Estimates, from a fitted model

Columns: ML-estimated lattice constant a [Å]; ML-estimated bulk modulus [GPa]
I6InKRb2 (R-3m) = 12.47, 10.4
CuK3O9Os2 (P63/mmc) = 5.783, 49.7
Tb2.88Pr0.12Fe29Si4B10 (P4/nmm) = 9.60, 180
BaCsH3 (Pm-3m) = 5.115, 15.1
Gd2Mn2O5 (P42/m) = 6.93, 136
Br6PtRb2 (Fm-3m) = 10.78, 13.8
Ge2SnSr2 (P4/mbm) = 8.03, 43.1
Cs3Ge (R-3) = 10.83, 7.7
Lu2CdPd2 (P4/mbm) = 7.55, 97
N2PRb (I-42d) = 6.128, 100
Pd5ZnAs (P4/mmm) = 3.876, 150
Nd0.04Zr1.96Sb (I4/mmm) = 5.707, 103
TbTi3 (P63/mmc) = 5.176, 79
AlO9P2W (P4/ncc) = 8.80, 30.2
Ge2Ir2Sm (I4/mmm) = 4.169, 155
Ce4FeMg (F-43m) = 13.69, 38.9